Estimates from a network trained on simulations for real and hypothetical materials:

magnesium cerium nitride (MgCeN2) (P-43m, #215); ML-r2SCAN meta-GGA; optical dielectric constant: 8.9
copper gallium oxide (Cu4Ga5O17) (P-1, #2); ML-r2SCAN meta-GGA; optical dielectric constant: 8.4
Li10Si5Ge5Se8S12 (Pmn21, #31); ML-r2SCAN and HSE06; optical dielectric constant: 5.35
sodium manganese protactinium sulfide (NaMnPaS4) (Imma, #74); ML-HSE06 hybrid DFT; optical dielectric constant: 5.23